Surrogate-model predictions

When the Cuᵢ–Niᵢ complex in monoclinic hafnium(IV) oxide is calculated with ML-estimated HSE06 (remark: shallow levels aren't counted), the trap level Et − Ev (+4/+5) is 0.64 eV.

We ran estimated HSE06 on the C(O)–O(Al) complex in α-aluminum(III) oxide (R-3c) (remark: shallow levels aren't counted) and found that its trap level Et − Ev (+4/+5) is 1.1 eV.